Formula & Space group & Case & Method & Remark & Result \\
\hline
hexagonal Mn2TlBi4Ir4O18 & P-6m2 & - & ML-r2SCAN & - & estimated Eg 0.00 eV \\
Pnma YScO3(001) on P63/mmc CaIn2P2(0001) & - & - & ML-r2SCAN+rVV10 & this method failed a lab check & work of separation 1.15 J/m^2 \\
rhombohedral CuMoF6 & R-3 & - & ML-HSE06 & - & ε_inf 4.08 \\
orthorhombic CaUO4 & Pbcn & Vac_O defect & ML-DD-RSH-CAM & further charges may be stable & (+1/0) donor level above the valence band 4.14 eV \\